Machine-learning estimates, not calculations

ML-HSE06 predicts that an yttrium–tantalum defect pair (Y_Sn–Ta_Sn) in tetragonal SnO has a pairing energy (Fermi energy at mid-gap, positive means attraction) of -0.16 eV. surrogate HSE06 gives a manganese–hydrogen defect pair (Mn_i–H_i) in Si a pairing energy (neutral pair from neutral constituents, positive means attraction) of 2.22 eV. estimated HSE06 gives a zirconium–titanium defect pair (Zr_Si–Ti_Si) in beta-Si3N4 a pairing energy (Fermi energy at the valence band edge, positive means attraction) of 0.09 eV. surrogate HSE06 predicts that As on Al's site next to Na on Al's site in alpha-Al2O3 (R-3c) has a pairing energy ((As_Al-Na_Al)^× formed from As_Al^•• + Na_Al′′, positive means attraction) of 2.09 eV. estimated HSE06 gives a tin–hafnium defect pair (Sn_Al–Hf_Al) in AlN a pairing energy ((Hf_Al-Sn_Al)^•• formed from Hf_Al^• + Sn_Al^•, positive means attraction) of -0.56 eV. estimated HSE06 gives a niobium–copper defect pair (Nb_C–Cu_Si) in 3C-SiC (No. 216) a pairing energy (Fermi energy at the valence band edge, positive means attraction) of 2.4 eV. ML-predicted HSE06 predicts that a silicon–carbon defect pair (Si_Hf–C_Hf) in monoclinic HfZrO4 (No. 7) (an ordered alloy) has a pairing energy (neutral pair from neutral constituents, positive means attraction) of 1.18 eV. surrogate HSE06 gives Cl on Sb's site next to N on Sb's site in zinc-blende GaSb (F-43m) a pairing energy (neutral pair from neutral constituents, positive means attraction) of 0.43 eV. estimated HSE06 predicts that a fluorine–chlorine defect pair (F_N–Cl_N) in GaN has a pairing energy ((Cl_N-F_N)^× formed from Cl_N^× + F_N^×, positive means attraction) of 0.82 eV. ML-HSE06 predicts that a sodium–selenium defect pair (Na_i–Se_O) in alpha-quartz SiO2 (No. 154) has a pairing energy ((Se_O-Na_i)^• formed from Se_O^× + Na_i^•, positive means attraction) of 0.03 eV. surrogate HSE06 predicts that N on O's site next to W on Sc's site in cubic Sc2O3 (Ia-3) has a pairing energy (neutral pair from neutral constituents, positive means attraction) of 3.53 eV. ML-estimated HSE06 gives a chromium–strontium defect pair (Cr_i–Sr_B) in cubic BAs (No. 216) a pairing energy ((Sr_B-Cr_i)^•• formed from Sr_B^• + Cr_i^•, positive means attraction) of 0.36 eV. ML-predicted HSE06 predicts that a hydrogen–lanthanum defect pair (H_i–La_Zn) in monoclinic InGaZnO4 (No. 10) (an ordered alloy) has a pairing energy (neutral pair from neutral constituents, positive means attraction) of -0.15 eV. ML-estimated HSE06 gives interstitial F next to interstitial Na in diamond-cubic Ge (Fd-3m) a pairing energy (Fermi energy at mid-gap, positive means attraction) of 0.53 eV. surrogate HSE06 gives a manganese–gallium defect pair (Mn_Zr–Ga_O) in monoclinic ZrO2 (No. 14) a pairing energy ((Ga_O-Mn_Zr)′′′′ formed from Ga_O′′ + Mn_Zr′′, positive means attraction) of -0.17 eV. ML-predicted HSE06 predicts that Sb on Sn's site next to interstitial Mn in rutile SnO2 (P42/mnm) has a pairing energy ((Sb_Sn-Mn_i)^•• formed from Sb_Sn^• + Mn_i^•, positive means attraction) of -0.29 eV. ML-HSE06 gives a zinc–sodium defect pair (Zn_Al–Na_Al) in rhombohedral perovskite LaAlO3 a pairing energy ((Na_Al-Zn_Al)′′′ formed from Na_Al′′ + Zn_Al′, positive means attraction) of -0.31 eV. ML-predicted HSE06 gives a niobium–indium defect pair (Nb_Hf–In_Hf) in m-HfO2 a pairing energy (neutral pair from neutral constituents, positive means attraction) of 3.52 eV. estimated HSE06 gives interstitial H next to interstitial Ni in MgO (Fm-3m) a pairing energy (Fermi energy at the valence band edge, positive means attraction) of -1.09 eV. surrogate HSE06 gives Ag on Ge's site next to F on Ge's site in zinc-blende SiGe (F-43m) (an ordered alloy) a pairing energy ((Ag_Ge-F_Ge)^× formed from Ag_Ge′ + F_Ge^•, positive means attraction) of 1.6 eV. ML-predicted HSE06 gives a sodium–indium defect pair (Na_Ga–In_Ga) in GaAs a pairing energy ((In_Ga-Na_Ga)^× formed from In_Ga^× + Na_Ga^×, positive means attraction) of 0.06 eV. estimated HSE06 predicts that Na on Ca's site next to Sr on Ca's site in CaF2 (Fm-3m) has a pairing energy (neutral pair from neutral constituents, positive means attraction) of 0.33 eV. ML-estimated HSE06 predicts that a fluorine–scandium defect pair (F_i–Sc_B) in hexagonal BN has a pairing energy ((Sc_B-F_i)^× formed from Sc_B^× + F_i^×, positive means attraction) of 2 eV. ML-estimated HSE06 gives a tin–beryllium defect pair (Sn_Ga–Be_Ga) in GaP a pairing energy ((Be_Ga-Sn_Ga)^× formed from Be_Ga′ + Sn_Ga^•, positive means attraction) of 0.39 eV. ML-HSE06 predicts that Se on O's site next to a vacancy of O in wurtzite BeO (P63mc) has a pairing energy ((Se_O-V_O)^•• formed from Se_O^× + V_O^••, positive means attraction) of 1.03 eV. ML-estimated HSE06 predicts that a vacancy–silver defect pair (V_Zn–Ag_Zn) in ZnO has a pairing energy (Fermi energy at mid-gap, positive means attraction) of 0.43 eV. ML-HSE06 gives B on C's site next to interstitial Na in C (Fd-3m) a pairing energy ((B_C-Na_i)^× formed from B_C′ + Na_i^•, positive means attraction) of 1.25 eV. surrogate HSE06 predicts that a nitrogen–gallium defect pair (N_i–Ga_Cd) in CdTe has a pairing energy ((Ga_Cd-N_i)^× formed from Ga_Cd^• + N_i′, positive means attraction) of 0.72 eV. ML-HSE06 predicts that a carbon–aluminum defect pair (C_i–Al_Y) in cubic Y2O3 (No. 206) has a pairing energy ((Al_Y-C_i)′ formed from Al_Y^× + C_i′, positive means attraction) of 0.96 eV. surrogate HSE06 gives P on In's site next to interstitial C in zinc-blende InP (F-43m) a pairing energy ((P_In-C_i)^• formed from P_In^• + C_i^×, positive means attraction) of 1.96 eV. ML-estimated HSE06 gives a zirconium–sulfur defect pair (Zr_In–S_O) in cubic In2O3 a pairing energy ((S_O-Zr_In)^••••••• formed from S_O^•••••• + Zr_In^•, positive means attraction) of -1.63 eV. ML-estimated HSE06 predicts that a vacancy–lanthanum defect pair (V_Ga–La_Ga) in beta-Ga2O3 has a pairing energy (neutral pair from neutral constituents, positive means attraction) of 1.34 eV.